Estimates for ideal, clean interfaces

ML-r2SCAN+rVV10 run on W(100) [Im-3m]/cubic InSb(100) interface (remark: this method failed a lab check: work of separation) finished: work of separation = 3.33 J/m2
ML-r2SCAN+rVV10 run on Cu(111) on YF3(001) (β-YF3 structure) (remark: this method failed a lab check: a work of adhesion's change between two substrates) finished: work of separation = 0.66 J/m2
ML-r2SCAN+rVV10 run on R-3m Bi(0001) on C2/m HgCdO2(11-1) (remark: this method failed a lab check: work of separation) finished: work of separation = 0.57 J/m2
ML-r2SCAN+rVV10 run on Pm-3m FeNi3(110) on Pna21 MgSiN2(010) (remark: this method failed a lab check: work of separation) finished: work of separation = 2.17 J/m2
ML-r2SCAN+rVV10 run on hexagonal Ti(0001)/cubic Rb2Se(111) interface (remark: this method failed a lab check: work of separation) finished: work of separation = 0.71 J/m2
ML-r2SCAN+rVV10 run on tetragonal CdGeAs2(100)/cubic CrN(100) interface finished: work of separation = 0.98 J/m2
ML-r2SCAN+rVV10 run on I4/mmm Th2N2Te(101) on Immm Na2PtO2(011) finished: work of separation = 0.98 J/m2
ML-r2SCAN+rVV10 run on hexagonal TiB2(10-11)/tetragonal KInTe2(110) interface (remark: this method failed a lab check: work of separation) finished: work of separation = 1.15 J/m2
ML-r2SCAN+rVV10 run on Pmn21 WTe2(001) on P42/mnm V8N(100) finished: work of separation = 1.91 J/m2
ML-r2SCAN+rVV10 run on cubic RhSi(110)/tetragonal CaZnF4(101) interface (remark: this method failed a lab check: work of separation) finished: work of separation = 1.1 J/m2
ML-r2SCAN+rVV10 run on tetragonal SrZnF4(112)/trigonal SrSb2O6(10-11) interface finished: work of separation = 1.37 J/m2
ML-r2SCAN+rVV10 run on cubic LaPd3(110)/cubic LiBr(100) interface (remark: this method failed a lab check: work of separation) finished: work of separation = 0.65 J/m2
ML-r2SCAN+rVV10 run on cubic Li2O(111)/monoclinic Nb2O5(100) interface finished: work of separation = 0.97 J/m2
ML-r2SCAN+rVV10 run on P63/mmc Tc(10-10) on P6/mmm AlB2(0001) finished: work of separation = 4.47 J/m2
ML-r2SCAN+rVV10 run on monoclinic ZnWO4(110)/tetragonal BaWO4(101) interface finished: work of separation = 0.75 J/m2
ML-r2SCAN+rVV10 run on cubic ScRh3(100)/hexagonal BN(0001) interface (remark: this method failed a lab check: work of separation) finished: work of separation = 0.86 J/m2
ML-r2SCAN+rVV10 run on cubic LiTl(110)/cubic KBr(100) interface (remark: this method failed a lab check: work of separation) finished: work of separation = 0.3 J/m2
ML-r2SCAN+rVV10 run on cubic BN(110)/tetragonal AgGaTe2(110) interface finished: work of separation = 0.29 J/m2
ML-r2SCAN+rVV10 run on trigonal V6C5(0001)/cubic TmTl(111) interface finished: work of separation = 3.29 J/m2
ML-r2SCAN+rVV10 run on hexagonal CrSb(10-10)/tetragonal YSi2(103) interface finished: work of separation = 1.52 J/m2
ML-r2SCAN+rVV10 run on tetragonal Nb3B2(110)/cubic InTe(100) interface finished: work of separation = 2.52 J/m2
ML-r2SCAN+rVV10 run on Fm-3m PtSn2(110) on P-3m1 Sm2O2S(01-11) (remark: this method failed a lab check: work of separation) finished: work of separation = 0.58 J/m2
ML-r2SCAN+rVV10 run on cubic BaMoO3(100)/tetragonal MnAl(001) interface finished: work of separation = 3.68 J/m2
ML-r2SCAN+rVV10 run on cubic Na(110)/hexagonal MgB2(10-11) interface finished: work of separation = 1 J/m2
ML-r2SCAN+rVV10 run on Pt(111) coating on Re-terminated ReB2(0001) (remark: this method has passed no lab check, and failed one on pairs that react) finished: work of separation = 5.66 J/m2
ML-r2SCAN+rVV10 run on rhombohedral Ni3Se2(10-11)/hexagonal MoP(10-11) interface finished: work of separation = 2.37 J/m2
ML-r2SCAN+rVV10 run on tetragonal Ba2CaWO6(110)/hexagonal Na3P(0001) interface finished: work of separation = 1.02 J/m2
ML-r2SCAN+rVV10 run on cubic Ca(100)/cubic PbSe(100) interface (remark: this method failed a lab check: work of separation) finished: work of separation = 1.42 J/m2
ML-r2SCAN+rVV10 run on cubic Nb(111)/cubic ZrIr3(110) interface finished: work of separation = 6.4 J/m2
ML-r2SCAN+rVV10 run on cubic Ag(110)/orthorhombic PdSe2(001) interface (remark: this method failed a lab check: work of separation) finished: work of separation = 1.07 J/m2
ML-r2SCAN+rVV10 run on cubic LaMg2(110)/cubic HfO2(110) interface (remark: this method failed a lab check: work of separation) finished: work of separation = 2.01 J/m2
ML-r2SCAN+rVV10 run on monoclinic Nb2Se(001)/hexagonal Yb3Si5(10-11) interface finished: work of separation = 1.54 J/m2